Estimates, from a fitted model

For each compound: ML-estimated energy gap [electron-volts]; ML-estimated Debye temperature [K]; ML-estimated thermal conductivity λ [W m⁻¹ K⁻¹]; ML-estimated temperature of fusion [K]
AlBi₂S₄Br₀.₈Cl₀.₂ = 1.59, 208, 0.63, 1085
Cu₁.₈₈₁₆Na₀.₀₇₈₄S = 1.88, 263, 0.94, 1208
Ba0.5Cu1.5CaWO6 = 2.09, 398, 2.29, 1719
Cs₂AgBi₀.₆Sb₀.₄Br₆ = 2.15, 138, 0.333, 812
Zn₀.₆Mg₀.₄Se = 3.28, 260, 3.94, 1527
Al₂EuAs₂ (space group P6₃/mmc) = 0.71, 306, 5.8, 1666
Cu2GeTeS2 = 1.17, 271, 1.78, 981
Y₄Si₂.₉Ge₀.₁O₁₂ = 6.91, 549, 4.18, 2146
WSO (space group R3m) = 1.99, 317, 37.4, 1774
EuCd₁.₉₆Mg₀.₀₄P₂ (space group P3̄m1) = 1.22, 261, 3.22, 1382
Mo₀.₉₉Fe₀.₀₁S₂ = 1.82, 310, 76, 1567
Si₀.₀₃B₀.₉₇ (space group R3̄m) = 1.89, 1263, 47.3, 2113
Mg0.9Fe0.1S = 3.02, 493, 2.79, 1713
Sr₃SN = 1.53, 303, 3.37, 1589
HfNa₃ClO₄ = 4.58, 344, 1.86, 1346
Mn₂Nb₂Sr₃O₁₂ = 1.93, 483, 2.29, 1958
In₂Tl₂OSe₃ = 1.53, 147, 0.54, 982
K2NaP = 1.15, 254, 1.45, 924
CuInS0.59Se1.41 (space group I-42d) = 1.09, 234, 3.64, 1207
BiRbBr₃ = 1.80, 125, 0.309, 731
Mg0.75Sr0.25FeWO6 = 2.18, 428, 3.02, 1502
Li₀.₃Ag₀.₇AlSe₂ = 2.76, 225, 0.67, 1202
S1.8Se0.2Si = 3.18, 229, 3.71, 1020
Cu₂AsS₃ (space group Cc) = 1.25, 307, 1.89, 858
Cd₃Sn₂Na₂S₈ = 2.50, 205, 1.28, 1018
Y₁.₉₆Be₂Cr₀.₀₄GeO₇ = 5.39, 632, 5.6, 1997
CrCeSr₃Se₆ = 1.31, 231, 0.87, 1619
InAgNa₂S₃ = 2.46, 227, 0.78, 1017
Ba₀.₉₆Sr₀.₀₄O = 4.23, 287, 1.58, 2143
KCa1.8Sr0.2Nb3O10 (space group P21/m) = 3.51, 449, 1.80, 1732
SrIn₀.₉₅Bi₀.₀₅ClO₂ = 3.63, 312, 2.47, 1613
Cd₃GeI₂ = 1.88, 140, 0.65, 748